Estimates, from a fitted model

# ML-estimated compression modulus [GPa]; ML-estimated formation enthalpy [eV/atom]; ML-estimated total thermal conductivity [W/(m K)]
tetragonal NbO<sub>8</sub>TaY<sub>2</sub> (P4<sub>2</sub>/mnm) = 159, -3.52, 2.54
As<sub>2</sub>CeEu<sub>2</sub>K<sub>2</sub>O<sub>11</sub> = 75, -2.68, 2.81
S<sub>4</sub>Se<sub>4</sub>Sm<sub>4</sub>Zr = 76, -2.12, 0.95
Fe<sub>2.925</sub>Ca<sub>0.081</sub>Mg<sub>0.069</sub>Sc<sub>1.9</sub>Ge<sub>2.8</sub>Si<sub>0.2</sub>O<sub>12</sub> = 156, -2.38, 3.08
NdO<sub>3</sub>Tb = 150, -3.80, 2.02
cubic PdRu<sub>4</sub>Sb<sub>12</sub> (Im-3) = 107, -0.25, 2.93
EuFe<sub>4</sub>N<sub>4</sub>Sr = 108, -0.65, 3.97
CdPt<sub>4</sub>Sn<sub>12</sub> = 97, -0.38, 17.1
Mn₃Al₂C = 135, -0.23, 7.1
AgAl(CN)4 (P-43m) = 26.9, 0.17, 3.12
Br<sub>3</sub>C<sub>5</sub>FeInO<sub>5</sub> = 12.1, -0.77, 2.46
Cl<sub>2</sub>MgO<sub>6</sub> = 21.3, -0.68, 2.50
CuO<sub>6</sub>Si<sub>2</sub>Sr = 83, -2.80, 3.29
As<sub>4</sub>EuKNi<sub>4</sub> = 51, -0.59, 12.3
tetragonal Ca<sub>2</sub>NiO<sub>7</sub>Si<sub>2</sub> (P-42<sub>1</sub>m) = 105, -3.01, 2.56
CoHf<sub>2</sub> = 115, -0.35, 9.0
Rb2Hg2GeO5 = 40.3, -1.35, 1.19
LaPtSb2 = 89, -1.00, 8.7
Bi<sub>24</sub>O<sub>41</sub>Ti = 63, -1.33, 1.11
Mn<sub>23</sub>Sc<sub>6</sub> = 106, -0.19, 7.5
trigonal SiS<sub>0.05</sub>C<sub>0.95</sub> (P3m1) = 194, -0.36, 118
Ti<sub>2.9</sub>Ir<sub>0.1</sub>Al<sub>1.1</sub>C<sub>1.8</sub> = 163, -0.83, 28.5
CeSiSe5 = 33.6, -1.10, 1.12
Cs2NiI4 = 9.9, -1.10, 0.51